Rough figures, taken from calculations and perturbed at random

According to approximate HSE06, the La_Hf substitutional defect adjacent to In on the Hf sublattice in monoclinic HfO2 has a binding energy at E_F = the conduction band's bottom of -0.01 eV.
At the approximate HSE06 level, a vacancy left by a missing C atom in the first coordination shell of the C vacancy in 4H-SiC (space group P63mc) shows a complex binding energy for total charge -1 of 2.1 eV.